monoclinic Ga2TlAgTe2Se2 (#5)
functional: ML-r2SCAN+rVV10
effective mass of electrons: 0.32 m0

monoclinic GaNa3K6Sb4 (#13)
functional: ML-r2SCAN+rVV10
ΔEf: -0.58 eV per atom